{"formula": "trigonal Al6AuCu5F2Pd4Sb", "sg": "P3m1, #156", "xc": "ML-r²SCAN", "interband ε2 (1.5 eV)": 17.7}
{"formula": "orthorhombic Ca6Pd5Sn", "sg": "Immm, #71", "xc": "ML-r²SCAN", "interband ε2 (1.5 eV)": 16.6}
{"formula": "monoclinic LaPd4Sn2Y", "sg": "C2/m, #12", "xc": "ML-r²SCAN", "interband ε2 (1.5 eV)": 13.2}
{"formula": "tetragonal HfNi2Sn5", "sg": "P4_2/mmc, #131", "xc": "ML-r²SCAN", "interband ε2 (1.5 eV)": 36.0}
{"formula": "C14 Ir2Mg", "xc": "ML-r2SCAN+rVV10", "interband ε2 (1.5 eV)": 32.2}
{"formula": "monoclinic NiPd3", "sg": "C2/m, #12", "xc": "ML-r²SCAN", "interband ε2 (1.5 eV)": 30.1}
{"formula": "tetragonal AgGa2NiRh", "sg": "I-4m2, #119", "xc": "ML-r²SCAN", "interband ε2 (1.5 eV)": 19.0}
{"formula": "monoclinic Ni2Sn5Y4", "sg": "P2/m, #10", "xc": "ML-r²SCAN", "interband ε2 (1.5 eV)": 22.2}
{"formula": "Sc8OSe4Cd3", "sg": "R-3m", "xc": "ML-r²SCAN", "interband ε2 (1.5 eV)": 15.6}
{"formula": "tetragonal Ag3GaZn4", "sg": "P4/mmm, #123", "xc": "ML-r²SCAN", "interband ε2 (1.5 eV)": 27.2}
{"formula": "rhombohedral Cu7Sc2", "sg": "R-3m, #166", "xc": "ML-r²SCAN", "interband ε2 (1.5 eV)": 15.6}
{"formula": "trigonal AlAuRh3Th", "sg": "P-3m1, #164", "xc": "ML-r²SCAN", "interband ε2 (1.5 eV)": 27.5}
{"formula": "Tc6CoIr3", "sg": "P3212", "xc": "ML-r²SCAN", "interband ε2 (1.5 eV)": 55.5}
{"formula": "La4Rh3Au2", "sg": "P-3m1", "xc": "ML-r²SCAN", "interband ε2 (1.5 eV)": 25.2}
{"formula": "hexagonal Ni3WZn2", "sg": "P6/mmm, #191", "xc": "ML-r²SCAN", "interband ε2 (1.5 eV)": 27.2}
{"formula": "monoclinic Fe4OsSb2Sr7", "sg": "P2_1/m, #11", "xc": "ML-r2SCAN+rVV10", "interband ε2 (1.5 eV)": 11.9}
{"formula": "monoclinic AsLa6S5", "sg": "C2/m, #12", "xc": "ML-r2SCAN+rVV10", "interband ε2 (1.5 eV)": 0.78}
{"formula": "cubic CaCoMgTi", "sg": "F-43m, #216", "xc": "ML-r²SCAN", "interband ε2 (1.5 eV)": 21.6}
{"formula": "orthorhombic CaCo8EuO2", "sg": "Fmm2, #42", "xc": "ML-r²SCAN", "interband ε2 (1.5 eV)": 21.4}
{"formula": "monoclinic AsO2Te12Y12", "sg": "P2/c, #13", "xc": "ML-r2SCAN+rVV10", "interband ε2 (1.5 eV)": 2.82}
{"formula": "CaScO2Pd4", "sg": "R-3m", "xc": "ML-r²SCAN", "interband ε2 (1.5 eV)": 11.9}
{"formula": "BiCd", "sg": "Pm-3m", "xc": "ML-r²SCAN", "interband ε2 (1.5 eV)": 11.2}
{"formula": "tetragonal Pt2Rh5Sn", "sg": "I4/mmm, #139", "xc": "ML-r²SCAN", "interband ε2 (1.5 eV)": 43.3}
{"formula": "La3AgPt4", "sg": "P4/mmm", "xc": "ML-r²SCAN", "interband ε2 (1.5 eV)": 18.4}
{"formula": "cubic AlBiIrRh", "sg": "F-43m, #216", "xc": "ML-r²SCAN", "interband ε2 (1.5 eV)": 19.8}
{"formula": "tetragonal SSc2", "sg": "I4/mmm, #139", "xc": "ML-r2SCAN+rVV10", "interband ε2 (1.5 eV)": 16.2}
{"formula": "Ba2Ni6CdB", "sg": "C2", "xc": "ML-r²SCAN", "interband ε2 (1.5 eV)": 24.2}
{"formula": "Ir3V3In2", "sg": "Pmmm", "xc": "ML-r²SCAN", "interband ε2 (1.5 eV)": 33.6}
{"formula": "rhombohedral GeNi8Y3", "sg": "R3m, #160", "xc": "ML-r²SCAN", "interband ε2 (1.5 eV)": 29.9}
{"formula": "EuRh2As2", "sg": "I4/mmm", "xc": "ML-r²SCAN", "interband ε2 (1.5 eV)": 19.8}
{"formula": "tetragonal B3BaGe2MgSc7", "sg": "P4/mmm, #123", "xc": "ML-r²SCAN", "interband ε2 (1.5 eV)": 18.2}
{"formula": "LaSrIr2Ga2", "sg": "P-3m1", "xc": "ML-r²SCAN", "interband ε2 (1.5 eV)": 20.7}